Machine-learning estimates, not calculations

1. WSe2 (P63/mmc), Hf migration by the interstitial mechanism, bulk 2H, charge +2: ML-estimated r²SCAN migration barrier 1.88 eV
2. bixbyite O3Y2, Ta_Y-H_i associate: ML-estimated HSE complex binding energy (positive = bound) for Ta_Y′ + H_i′ ⇌ (Ta_Y–H_i)′′ 0.05 eV
3. alpha-quartz O2Si, Al_Si-Fe_Si associate: estimated HSE complex binding energy (positive = bound) for neutral defects 1 eV
4. 2H-MoS2 (P63/mmc), Mg_Mo-Re_Mo associate: ML-estimated HSE complex binding energy (positive = bound) for E_F at the VBM 0.4 eV
5. HfO2 (Pca21), Cd on Hf's site next to interstitial O: ML-estimated HSE complex binding energy (positive = bound) for E_F at the CBM -0.16 eV
6. zinc-blende SeZn, C diffusing interstitially, q=0: ML-predicted r²SCAN migration barrier 1.06 eV
7. monoclinic ZrO2 (P21/c), Si on O's site next to Sr on Zr's site: surrogate HSE (remark: shallow levels aren't counted) E(+4/+2) - E_VBM 2.66 eV
8. anatase O2Ti, Sb diffusing interstitially, q=+3: surrogate r²SCAN migration barrier 1.35 eV